Within ML-r²SCAN, the (111) surface of InGe3N5 (space group Pca21) is found to have an E_surf of 1.66 J m⁻².